Sn0.68Sc0.17In0.12Zn0.03O1.825 glass
functional: ML-r2SCAN+rVV10
remark: a learned potential made the glass
volumetric mass density: 6.22 g/cm³

CuAu(101)/MgO(001) interface
functional: ML-r2SCAN+rVV10 with HSE06 band edges
Schottky barrier to the conduction band: 4.05 eV

Zr2MnCu (P4/mmm, No. 123), Mn_Zr + Zr_Mn antisite pair, charge: 0
functional: ML-r²SCAN
swap energy ΔE_swap for two nearby atoms: 0.79 eV

Fm-3m SrF2(110) on Pmc21 InGaN2(100) [wurtzite (11-20)], fit 2
functional: ML-r2SCAN+rVV10
remark: this method failed a lab check
ideal work of separation: 0.87 J m-2

Rb6Sr2CaI12 (R-3), (0001) surface
functional: ML-r²SCAN
specific surface energy: 0.10 J m-2

(110) NiPt5 surface (Cmmm, No. 65)
functional: ML-r²SCAN
specific surface energy: 2.00 J m-2

V7H9FS3 (P212121)
functional: ML-HSE
predicted bandgap energy: 1.08 eV

Dy2Er3Se7 (C2/m)
functional: ML-r²SCAN
remark: 4f levels left out
predicted bandgap energy: 0.00 eV

Cmcm ZrSi2(001) grown on P63/mmc Ru(10-10), fit 3
functional: ML-r2SCAN+rVV10
remark: this method failed a lab check
ideal work of separation: 4.76 J m-2

BaMg2Sb2 (P-3m1, No. 164), magnesium-site nickel, at the defect's most favorable μ limit
functional: ML-r2SCAN+rVV10 with HSE06 band edges
remark: further charges may be stable
E_form (E_F at midgap): 1.49 eV

ZnGa2SnAs4 (I-42m, No. 121), gallium-site silicon, at the defect's most favorable μ limit
functional: ML-r2SCAN with HSE06 band edges
remark: further charges may be stable
E_form (E_F at midgap): 0.31 eV

Sn5O6 (P2/c)
functional: ML-r²SCAN
predicted bandgap energy: 1.57 eV